Machine-learning estimates, not calculations

- TiAl(101) on PbWO4(001) (scheelite structure): ML-predicted r2SCAN+rVV10 (remark: this method failed a lab check: a work of adhesion's change between two substrates) separation work 1.8 J/m^2
- Pm-3m SrMg (110) on top of P63/mmc InGaO3 (0001): ML-predicted r2SCAN+rVV10 (remark: this method failed a lab check: work of separation) ideal work of separation (W_sep) 2.9 J/m^2
- I-42d CuBSe2 (101) on top of P4/nmm WO3 (001): ML-predicted r2SCAN+rVV10 ideal work of separation (W_sep) 0.6 J/m^2
- P-6m2 TaN (10-11) on top of I4/m Nb5Te4 (110): ML-predicted r2SCAN+rVV10 ideal work of separation (W_sep) 2 J/m^2